Properties predicted by machine learning for possibly hypothetical materials (not simulated directly):

* Ga$_6$Ta$_{10}$B [P$\bar{3}$1m]: ML-r2SCAN absorption of a small sphere in water (400 to 700 nm) 12.3 μm²/μm³